# Learned estimates of DFT results (not calculations)

Calculations on melt-quenched amorphous HfGeSe (atomic ratio Hf:Ge:Se = 71:23:6) with ML-r2SCAN+rVV10 (remark: a learned potential made the glass) yield a formation energy of -0.45 eV/atom.

Calculations on melt-quenched amorphous Mg28.3Al17.4O54.3 with an ML model of a learned potential yield a density of 2.91 g/cm³.

Calculations on cubic ZnS(110) on tetragonal MoO2(100), coincidence cell 3 with ML-r2SCAN+rVV10 (remark: this method failed a lab check) yield a work of separation of 0.38 J/m².

Calculations on the InAs–ZnSe1−xTex (x = 0.375) heterointerface, (001) orientation, at the in-plane lattice constant of Zn0.52Cd0.48Se with ML-HSE06 with spin–orbit coupling (remark: this method failed a lab check) yield a hole barrier from the first layer into the second of 0.57 eV.

With ML-HSE06 with spin–orbit coupling, we obtain for Zn0.5Cd0.5Se/In0.0625Ga0.9375P on InP(001) (remark: this method failed a lab check) an electron barrier from the first layer into the second of 0.17 eV.

With ML-r2SCANh, we obtain for SrGa2Ge2P2O5 in #186 (remark: without LO-TO splitting) a top optical phonon of 858 cm-1.

With ML-r²SCAN, we obtain for the (110) surface of Sn16O31 in Fmm2 an ionization energy of 7.21 eV.

With an ML model of a learned potential, we obtain for amorphous Sc79Si21 oxynitride with 28% N a density of 3.70 g/cm³.

Calculations on Mo3Si on InGaAs2(110) with ML-r²SCAN yield an interface energy of 1.57 J/m².

With ML-r²SCAN, we obtain for a neutral O vacancy in Al2Hf2O7 in Fd-3m (O-rich) a defect formation energy of 5.71 eV.

With ML-r2SCAN with HSE06 band edges, we obtain for the 4H-SiC(000-1)–Eu interface (remark: this method failed a lab check) an electron barrier of 2.41 eV.

Calculations on K_Ba in BaGeO3 (barium germanate) in #15 with ML-DD-RSH-CAM (remark: further charges may be stable) yield a transition level above valence band (0/-1) of 2.52 eV.

With ML-r²SCAN, we obtain for Hf and Ti on each other's sites in Ra8HfTi7O24 in I4mm (charge: 0) an energy to exchange two nearby atoms of -0.11 eV.

Calculations on MnPd4Pt10C in #79 with ML-r²SCAN yield an energy of formation of -0.10 eV/atom.

With ML-r²SCAN, we obtain for a-CoGaTaHf (atomic ratio Co:Ga:Ta:Hf = 77:10:8:5) (remark: a learned potential made the glass) a density of 10.33 g/cm³.

With an ML model of a learned potential, we obtain for melt-quenched amorphous Mg43.9Sc4.9O51.2 a density of 3.06 g/cm³.

Calculations on Mg2Mn8BiPbO18 in #10 with ML-HSE06 yield an estimated band gap of 1.66 eV.

Calculations on the F-terminated diamond(001)–MoSi2 interface with ML-r2SCAN with HSE06 band edges (remark: this method failed a lab check) yield an electron barrier of 1.70 eV.

With an ML model of a dielectric-dependent hybrid with spin–orbit coupling, we obtain for the PbZrxSn1−xO3 (x = 0.25)–KxNa1−xNbO3 (x = 0.5) heterointerface, (001) orientation, at the in-plane lattice constant of BaTiO3 (remark: this method failed a lab check) a hole barrier from the first layer into the second of 0.47 eV.

Calculations on Zr6Sc15Nb2Ga9C11 in Amm2 with ML-r²SCAN yield an estimated band gap of 0.00 eV.

With ML-r²SCAN, we obtain for Ca3GeSi2O9 (010) in #2 (from the bulk band edges) an ionization energy of 6.31 eV.

With ML-r2SCAN+rVV10, we obtain for melt-quenched amorphous Ti–La–B–O–N (23.3 at.% Ti, 8.4 at.% La, 4.7 at.% B, 57.8 at.% O and 5.7 at.% N) (remark: a learned potential made the glass) a Young's modulus of 106 GPa.

Calculations on Zr3Fe/HfO2 with ML-r²SCAN (remark: a learned potential made the glass) yield a unrelaxed work of separation of 3.47 J/m².

Calculations on In3Ni5GeTe3 in I4/mmm with ML-r2SCAN+rVV10 yield a shear modulus of 30.3 GPa.